Surrogate-model predictions

{"compound": "cubic Nb3Ge(100)/monoclinic Pt6Si5(001) stack", "method": "estimated r²SCAN+rVV10", "work of interfacial separation [J/m2]": 4.04}
{"compound": "orthorhombic ZrGe2(010)/α-Ti3SiC2(0001) stack", "method": "estimated r²SCAN+rVV10", "work of interfacial separation [J/m2]": 4.84}
{"compound": "CsCl-type TiRe(110)/monoclinic CuAl(11-2) stack", "method": "estimated r²SCAN+rVV10", "work of interfacial separation [J/m2]": 4.18}
{"compound": "orthorhombic ThS2(001)/orthorhombic Si2N2O(110) stack", "method": "estimated r²SCAN+rVV10", "work of interfacial separation [J/m2]": 1.36}
{"compound": "P4/mcc TaTe4(100) on Pm-3m LaSn3(100)", "method": "estimated r²SCAN+rVV10", "work of interfacial separation [J/m2]": 1.15}
{"compound": "α-W(100)/trigonal Ti3O(10-10) stack", "method": "estimated r²SCAN+rVV10", "work of interfacial separation [J/m2]": 4.67}
{"compound": "TiAl(101) on RuSi(110)", "method": "estimated r²SCAN+rVV10", "remark": "this method has passed no lab check, and failed one on pairs that react", "work of separation (WoS) [J/m2]": 3.67}
{"compound": "monoclinic ScNbO4(110)/cubic BeSe(110) stack", "method": "estimated r²SCAN+rVV10", "work of interfacial separation [J/m2]": 1.27}